formula & space group & system & method & remark & result \\
\hline
InNbO$_4$(110) deposited on BaO$_2$(001), coincidence cell 2 & - & - & ML-r2SCAN+rVV10 with HSE06 band edges & - & VBM of InNbO$_4$ relative to BaO$_2$ -1.66 eV \\
cubic V$_3$Ge & No. 223 & vanadium hopping between interstitial positions, path: the easiest & ML-r2SCAN on a learned potential's paths & - & migration barrier 0.06 eV \\
Ir(110)/1L SnO & - & - & ML-r2SCAN+rVV10 & - & work of adhesion W$_{adh}$ for rigid separation 2.95 J/m² \\
tetragonal ordered Cs$_{0.5}$Rb$_{0.5}$Lu$_2$Br$_3$ & No. 119 & - & ML-r2SCAN+rVV10 & - & electron band mass 0.68 m₀ \\
Se$_{0.55}$S$_{0.23}$Si$_{0.11}$Sb$_{0.11}$ glass & - & - & ML-r²SCAN & a learned potential made the glass & total dielectric constant (electronic + ionic) 9.7 \\
tetragonal ScCo$_4$Si$_2$ & No. 136 & (110) face & ML-r²SCAN & - & vacuum work function 3.96 eV \\
Mg2Ga6Cu2Pd6Pt & I4/mmm & - & ML-r²SCAN & - & bare plasma frequency ω$_{pl}$ 6.30 eV \\
triclinic Rb$_2$SnTe$_4$ & No. 2 & Sn self-interstitial, optimal growth conditions for forming the defect & ML-r2SCAN+rVV10 with HSE06 band edges & further charges may be stable & defect formation energy with E$_F$ halfway between the VBM and CBM 1.30 eV \\
NbNi$_3$ in contact with CdSe(0001) & - & - & ML-r²SCAN & - & interface energy E$_{int}$ 0.96 J/m² \\
orthorhombic Ga$_2$Se$_5$ & No. 58 & - & ML-HSE & - & estimated E$_g$ 1.97 eV \\
orthorhombic CaC$_2$O$_4$ & No. 53 & O-site Cl & ML-r2SCAN with HSE06 band edges & further charges may be stable & (0/-) defect level above the top of the valence band 4.84 eV \\
monoclinic Sr$_2$Bi$_2$ZnTi$_3$O$_{12}$ & No. 7 & (100) face & ML-r²SCAN & - & meta-GGA (r2SCAN) adsorption energy for *S 0.33 eV \\
Te$_{0.74}$In$_{0.26}$ glass & - & - & ML-r2SCAN+rVV10 & a learned potential made the glass & Young modulus 22.8 GPa \\
MgZnTe16Rh8 & Cmce & - & ML-HSE & - & estimated E$_g$ 0.00 eV \\
Si$_{0.64}$P$_{0.19}$Zr$_{0.17}$O$_x$ glass & - & - & ML-r2SCAN+rVV10 & a learned potential made the glass & Young modulus 64 GPa \\
monoclinic CeSc$_8$Ge$_2$Te$_8$ & No. 10 & - & ML-r²SCAN & - & E$_f$ -1.37 eV/atom \\
rhombohedral Sr$_2$Zr$_3$N$_4$ & No. 166 & - & ML-r²SCAN & - & modulus of rigidity (G) 57 GPa \\
trigonal AlW$_2$(BO$_3$)$_3$ & No. 165 & - & ML-HSE & - & E$_f$ -2.29 eV/atom \\
orthorhombic SrGd$_2$HfO$_6$ & No. 36 & (110) face & ML-r²SCAN & - & ionization potential (IP) 5.18 eV \\
AgInS$_2$(110) deposited on TlScTe$_2$(100) (I4/mcm) & - & - & ML-r2SCAN+rVV10 with HSE06 band edges & - & VBM of AgInS$_2$ relative to TlScTe$_2$ -0.99 eV \\
Ti & P6/mmm & dilute Si solute & ML-r²SCAN & - & E$_{sol}$ relative to the pure solute element -1.32 eV \\
rhombohedral TlAlSiO$_4$ & No. 161 & - & ML-r²SCAN & - & estimated E$_g$ 4.62 eV \\
rhombohedral ordered MgTe$_{0.25}$S$_{0.75}$ & No. 160 & Te-site Ge, optimal growth conditions for forming the defect & ML-r2SCAN+rVV10 with HSE06 band edges & further charges may be stable & defect formation energy with E$_F$ halfway between the VBM and CBM 1.73 eV \\
ScAlO$_x$ glass (Sc:Al = 64:36) & - & - & ML-r2SCAN+rVV10 & a learned potential made the glass & density (d) 3.60 g cm⁻³ \\
rhombohedral Ti$_3$VMo$_2$B$_4$ & No. 166 & (01$\bar{1}$8) face & ML-RPBE & - & RPBE ΔE$_{ads}$(*H) -1.05 eV \\
Pb3SnO4 & Pm-3m & Pb and Sn on each other's sites, charge: 0 & ML-r2SCAN+rVV10 & - & site-exchange energy for two neighboring atoms -0.28 eV \\
monoclinic Sc$_6$SnTe$_5$ & No. 12 & - & ML-r2SCAN+rVV10 & - & E$_f$ -1.25 eV/atom \\
ZrB2 on AlAs(001) & - & - & ML-r2SCAN with HSE06 band edges & this method failed a lab check & E$_c$ − E$_F$ at the interface 0.70 eV \\
monoclinic MgCoSiNi$_2$O$_6$ & No. 15 & T = 300 K & ML-r2SCAN+U & - & isotope-pure lattice thermal conductivity (LTC) 15.5 W/m·K \\
orthorhombic TiV$_2$Si$_6$ & No. 21 & - & ML-r²SCAN & - & E$_f$ -0.49 eV/atom \\
Ti-ended TiB$_2$(0001) covered by Pd(001) & - & - & ML-r2SCAN+rVV10 & this method failed a lab check & reversible work per unit area to separate the interface into two free surfaces 5.81 J/m² \\
cubic Cd$_6$GeO$_8$ & No. 225 & (100) face & an ML model of the study of adsorption in HSE06+D4 (starting from r2SCAN's structures) & - & OH adsorption energy (HSE06+D4) 1.51 eV \\